orthorhombic Ag7ZnGa2Sn2 (Cmmm)
functional: ML-r2SCAN
plasma energy: 6.7 eV

orthorhombic La3PdGe3 (Imm2)
functional: ML-r2SCAN
plasma energy: 2.0 eV